Values estimated by a neural network for possibly hypothetical materials (not first-principles results)

Calculations on Sc3Al/a-Al2O3 with ML-r2SCAN meta-GGA (remark: a learned potential made the glass) yield an unrelaxed work of separation of 3.87 J m⁻². With ML-r2SCAN meta-GGA, we obtain for crystalline Zr3WN4/a-Al2O3, with 4.5 interfacial O atoms per nm² (remark: a learned potential made the glass) an unrelaxed work of separation of 4.43 J m⁻². Calculations on crystalline TiRh on amorphous HfO2 with 4.5 O/nm² between them with ML-r2SCAN meta-GGA (remark: a learned potential made the glass) yield an unrelaxed work of separation of 3.89 J m⁻². With ML-r2SCAN meta-GGA, we obtain for crystalline HfMoC2 on amorphous HfO2 (remark: a learned potential made the glass) an unrelaxed work of separation of 1.99 J m⁻². With ML-r2SCAN meta-GGA, we obtain for AgW/a-HfO2 (remark: a learned potential made the glass) an unrelaxed work of separation of 0.85 J m⁻². With ML-r2SCAN meta-GGA, we obtain for MoNi on amorphous HfSiO4 with 2 O/nm² between them (remark: a learned potential made the glass) an unrelaxed work of separation of 1.50 J m⁻². With ML-r2SCAN meta-GGA, we obtain for PdSi/a-HfO2, with 7 interfacial O atoms per nm² (remark: a learned potential made the glass) an unrelaxed work of separation of 3.39 J m⁻². With ML-r2SCAN meta-GGA, we obtain for In3Rh/a-HfO2 (remark: a learned potential made the glass) an unrelaxed work of separation of 0.48 J m⁻². Calculations on Pt3Fe on amorphous ZrO2 with ML-r2SCAN meta-GGA (remark: a learned potential made the glass) yield an unrelaxed work of separation of 1.67 J m⁻². Calculations on largely disordered CdAl/a-ZrO2, with 7 interfacial O atoms per nm² with ML-r2SCAN meta-GGA (remark: a learned potential made the glass) yield an unrelaxed work of separation of 4.10 J m⁻². With ML-r2SCAN meta-GGA, we obtain for largely disordered LaRu/a-SiO2 (remark: a learned potential made the glass) an unrelaxed work of separation of 2.59 J m⁻². With ML-r2SCAN meta-GGA, we obtain for Rh3Sn/a-ZrO2, with 4.5 interfacial O atoms per nm² (remark: a learned potential made the glass) an unrelaxed work of separation of 2.43 J m⁻².